Estimates for ideal, clean interfaces

1. I4/m Nb4N5(100) on Fm-3m LuN(100): ML-estimated r2SCAN+rVV10 (remark: this method failed a lab check: work of separation) work of separation 1.48 J/m²
2. YH2(111)/Sr3SnO(100) interface: ML-estimated r2SCAN+rVV10 work of separation 1.04 J/m²
3. Ti3AlC2(0001)/Os(10-11) interface: ML-estimated r2SCAN+rVV10 work of separation 6.24 J/m²
4. Cr(100)/Ba3P4(100) interface: ML-estimated r2SCAN+rVV10 (remark: this method failed a lab check: work of separation) work of separation 2.22 J/m²
5. PdTe(10-10)/TiB(101) interface: ML-estimated r2SCAN+rVV10 work of separation 3.22 J/m²
6. MnGa(001)/AlInAs2(001) [zincblende (100)] interface: ML-estimated r2SCAN+rVV10 (remark: this method failed a lab check: work of separation) work of separation 1.99 J/m²
7. Lu(0001)/LaSe(100) interface: ML-estimated r2SCAN+rVV10 work of separation 1.48 J/m²
8. P4/nmm LaOBr(001) on P63/mmc InGaO3(11-20): ML-estimated r2SCAN+rVV10 work of separation 0.46 J/m²
9. Pnma HfSi(210) on Pnma Sr3GeO(010): ML-estimated r2SCAN+rVV10 (remark: this method failed a lab check: work of separation) work of separation 1.37 J/m²
10. P63/mmc PdTe(10-10) on P63mc CdS(11-20): ML-estimated r2SCAN+rVV10 (remark: this method failed a lab check: work of separation) work of separation 0.3 J/m²
11. YGa2(10-11)/CuAu3(110) interface: ML-estimated r2SCAN+rVV10 work of separation 2.71 J/m²
12. In(110)/AlInAs2(100) [zincblende (110)] interface: ML-estimated r2SCAN+rVV10 (remark: this method failed a lab check: work of separation) work of separation 0.85 J/m²
13. Mg(0001)/ZrSi2(010) interface: ML-estimated r2SCAN+rVV10 work of separation 2.2 J/m²
14. LaH2(111)/Rb2PtCl6(111) interface: ML-estimated r2SCAN+rVV10 (remark: this method failed a lab check: work of separation) work of separation 2.06 J/m²
15. PdGa(100)/Pt(100) interface: ML-estimated r2SCAN+rVV10 work of separation 3.72 J/m²
16. Ni(111)/NbO(110) interface: ML-estimated r2SCAN+rVV10 work of separation 2.02 J/m²
17. Fm-3m Ca(111) on R-3 YI3(0001): ML-estimated r2SCAN+rVV10 (remark: this method failed a lab check: work of separation) work of separation 0.3 J/m²
18. Pm-3m VIr3(111) on Pbcn W2C(010): ML-estimated r2SCAN+rVV10 work of separation 5.53 J/m²
19. Pm-3m SrMg(111) on Pm-3m TiRu(110): ML-estimated r2SCAN+rVV10 work of separation 2.34 J/m²
20. Nb3B4(001)/Ru5Si3(010) interface: ML-estimated r2SCAN+rVV10 work of separation 4.91 J/m²
21. Mg(0001)/PbI2(0001) [4H polytype] interface: ML-estimated r2SCAN+rVV10 (remark: this method failed a lab check: work of separation) work of separation 0.15 J/m²
22. Nb5B6(010)/RbAlF4(001) interface: ML-estimated r2SCAN+rVV10 (remark: this method failed a lab check: work of separation) work of separation 0.16 J/m²
23. ScNi2(111)/Xe(111) interface: ML-estimated r2SCAN+rVV10 (remark: this method failed a lab check: work of separation) work of separation 0.3 J/m²
24. Ta(110)/Mo5Si3(101) interface: ML-estimated r2SCAN+rVV10 work of separation 4.76 J/m²
25. KTaO3(100)/MgI2(01-11) interface: ML-estimated r2SCAN+rVV10 work of separation 0.23 J/m²
26. Fm-3m Rb2S(110) on Fm-3m PbTe(100): ML-estimated r2SCAN+rVV10 work of separation 0.58 J/m²
27. Fe(110)/ZrSi2(001) interface: ML-estimated r2SCAN+rVV10 work of separation 3.77 J/m²
28. Hf5Ge3(0001)/Co2FeAl(111) interface: ML-estimated r2SCAN+rVV10 work of separation 4.29 J/m²
29. Bi(0001)/SrMg2Sb2(0001) interface: ML-estimated r2SCAN+rVV10 (remark: this method failed a lab check: work of separation) work of separation 0.58 J/m²
30. Cmcm ZrSi2(021) on Fm-3m Au(100): ML-estimated r2SCAN+rVV10 work of separation 2.69 J/m²
31. Ca3GeO(110)/Er2O2Se(0001) interface: ML-estimated r2SCAN+rVV10 work of separation 1.37 J/m²
32. Au(111)–ruthenium diboride-structured RuB2(210) interface: ML-estimated r2SCAN+rVV10 (remark: this method has passed no lab check, and failed one on pairs that react) work of separation 2.74 J/m²